Ge2 La6 Se11 (Pbam, no. 55) by ML-r2SCAN + SOC → CB spin-splitting coefficient α 0.0000 eV Å
C1 La1 Rh3 (Pm-3m, no. 221) by ML-r²SCAN → B/G ratio 3.33
B1 Cs1 S2 (R3m, no. 160) by ML-r2SCAN+rVV10 → estimated hydrostatic deformation potential of the lowest direct gap (dE/d ln V) 0.69 eV
cubic Sr2MgWO6 by ML-HSE06 → sub-bandgap reflectance 0.107